Estimates for ideal, clean interfaces

Calculations on cubic NdB6(111) on a rhombohedral PtTe(0001) substrate with ML-estimated r2SCAN+rVV10 yield a work of interfacial separation of 0.7 J/m2.
Calculations on orthorhombic ScAlO3(001) on an orthorhombic LiB3O5(100) substrate with ML-estimated r2SCAN+rVV10 yield a work of interfacial separation of 2.1 J/m2.
Calculations on B2 HoRh(110) on a cubic MgAu(110) substrate with ML-estimated r2SCAN+rVV10 yield a work of interfacial separation of 2.5 J/m2.
With ML-estimated r2SCAN+rVV10, we obtain for Sb(0001) on TiSi2(010) (C49 structure) (remark: this method has passed no lab check, and failed one on pairs that react) a work of separation (WoS) of 1 J/m2.